Estimated by a model fitted to DFT

a CoSi$_{2}$ (110) [Fm$\bar{3}$m]/AgGaTe$_{2}$ (101) [I$\bar{4}$2d] stack was studied in ML-r²SCAN+rVV10 (remark: this method failed a lab check: work of separation), where its work of separation equals 1.2 J/m2.
a Cu$_{3}$Sn (100) [Pmmn]/CoGe (100) [C2/m] stack was studied in ML-r²SCAN+rVV10, where its work of separation equals 2.5 J/m2.
a Sc$_{5}$Si$_{3}$ (10$\bar{1}$0) [P6$_{3}$/mcm]/KMgF$_{3}$ (110) [Pm$\bar{3}$m] stack was studied in ML-r²SCAN+rVV10 (remark: this method failed a lab check: work of separation), where its work of separation equals 1.3 J/m2.
C2/c LuNbO4(010) on Pna21 MgSiN2(010) was studied in ML-r²SCAN+rVV10, where its work of separation equals 2.7 J/m2.
the Sr (001)–Al-terminated AlB$_{2}$ (0001) (aluminium diboride structure) interface was studied in ML-r²SCAN+rVV10 (remark: this method has passed no lab check, and failed one on pairs that react), where its work of separation equals 1.4 J/m2.
a Pb (111) [Fm$\bar{3}$m]/KSmS$_{2}$ (10$\bar{1}$4) [R$\bar{3}$m] stack was studied in ML-r²SCAN+rVV10 (remark: this method failed a lab check: work of separation), where its work of separation equals 0.5 J/m2.
Within ML-r²SCAN+rVV10, a Dy (10$\bar{1}$1) [P6$_{3}$/mmc]/ZrO$_{2}$ (111) [Fm$\bar{3}$m] stack (remark: this method failed a lab check: work of separation) is found to have a work of separation of 2 J/m2.
Within ML-r²SCAN+rVV10, a Pt (100) [Fm$\bar{3}$m]/K$_{2}$PdCl$_{4}$ (100) [P4/mmm] stack (remark: this method failed a lab check: work of separation) is found to have a work of separation of 0.3 J/m2.